Values estimated by a neural network (not calculations):

Mg8Rh2Ir [C2/m, #12] was studied in ML-r²SCAN, where its single-crystal elastic constant C12 equals 56 GPa. Ba2TaCu3O6 [P4/mmm, #123] was studied in ML-r²SCAN, where its single-crystal elastic constant C12 equals 96 GPa. Ba2CdB2S6 [C2/m, #12] was studied in ML-r²SCAN, where its single-crystal elastic constant C12 equals 37 GPa. Within ML-r²SCAN+U, Fe3SnV2(AsO4)6 [P1] is found to have a single-crystal elastic constant C12 of 105 GPa. LaScAl2 [P4/mmm, #123] was studied in ML-r²SCAN, where its single-crystal elastic constant C12 equals 55 GPa. Within ML-r²SCAN+rVV10, CoTa2S6 [C2/m] is found to have a single-crystal elastic constant C12 of 14 GPa. ScCrB4 [Cmmm, #65] was studied in ML-r²SCAN, where its single-crystal elastic constant C12 equals 70 GPa. Mg3Pd2 [P4_2/mnm, #136] was studied in ML-r²SCAN, where its single-crystal elastic constant C12 equals 68 GPa. Within ML-r²SCAN, TaMnCoIr [Pmmm, #47] is found to have a single-crystal elastic constant C12 of 177 GPa. Sr24HfTe7O47 [P-43m] was studied in ML-r²SCAN, where its single-crystal elastic constant C12 equals 61 GPa. Ba2SrLu4O8 [Cmmm, #65] was studied in ML-r²SCAN, where its single-crystal elastic constant C12 equals 67 GPa. Within ML-r²SCAN, Y2AlNiIr2Au4 [P-4m2, #115] is found to have a single-crystal elastic constant C12 of 116 GPa. CaLaCu4Si2 [P4/mbm] was studied in ML-r²SCAN, where its single-crystal elastic constant C12 equals 43 GPa. Hf13Cu2NiGeC9 [P-3m1] was studied in ML-r²SCAN, where its single-crystal elastic constant C12 equals 106 GPa. SrGa2GeS6 [P1, #1] was studied in ML-r²SCAN, where its single-crystal elastic constant C12 equals 21 GPa. WMoCo2As4 [P2, #3] was studied in ML-r²SCAN, where its single-crystal elastic constant C12 equals 101 GPa. Pb12Co6Te [Im-3] was studied in ML-r²SCAN, where its single-crystal elastic constant C12 equals 34 GPa. Within ML-r²SCAN+rVV10, YInS3 [P3m1] is found to have a single-crystal elastic constant C12 of 36 GPa. Y2TeSe2 [R-3m] was studied in ML-r²SCAN+rVV10, where its single-crystal elastic constant C12 equals 29 GPa. Within ML-r²SCAN, TiNiPdZn [R3m] is found to have a single-crystal elastic constant C12 of 149 GPa. Within ML-r²SCAN, SeLaZn2Ge2 [P-3m1, #164] is found to have a single-crystal elastic constant C12 of 55 GPa. Within ML-r²SCAN, Ge2Ir4ZnAl [P4/mmm, #123] is found to have a single-crystal elastic constant C12 of 177 GPa. Sc(CO3)F [P-1, #2] was studied in ML-r²SCAN, where its single-crystal elastic constant C12 equals 35 GPa. HfScNi2Si4 [Amm2, #38] was studied in ML-r²SCAN, where its single-crystal elastic constant C12 equals 108 GPa. GaP2 [Pnnm, #58] was studied in ML-r²SCAN, where its single-crystal elastic constant C12 equals 43 GPa. Within ML-r²SCAN, DyHg3 [P6_3/mmc, #194] is found to have a single-crystal elastic constant C12 of 65 GPa. In2WO3 [Cmcm, #63] was studied in ML-r²SCAN, where its single-crystal elastic constant C12 equals 33 GPa. Within ML-r²SCAN, MgNi27Si26 [Pm-3m] is found to have a single-crystal elastic constant C12 of 173 GPa. Mo4Cr2Al3C3 [C2/c] was studied in ML-r²SCAN, where its single-crystal elastic constant C12 equals 94 GPa. Within ML-r²SCAN, In4Zn2SnSi [P-6m2] is found to have a single-crystal elastic constant C12 of 45 GPa. MgBiO2F [P2_1/m, #11] was studied in ML-r²SCAN, where its single-crystal elastic constant C12 equals 38 GPa. Within ML-r²SCAN+rVV10, Ge27H20F2O3 [P1, #1] is found to have a single-crystal elastic constant C12 of 11 GPa.